Calculated results with some random noise added

With approximate r²SCAN, we obtain for hydrogen hopping between interstitial positions in diamond-cubic germanium (space group Fd-3m, #227) (1+ charge state) a migration barrier for 3D percolation of 0.62 eV.